Crystal, Theory, Remark, Change in threshold voltage [V]
amorphous SiO2/HfO2 with an oxide layer of 75% Sn and 25% Tb, ML-r²SCAN, a learned potential made the glass; this method failed a lab check; the HfO2 is largely crystalline, -0.11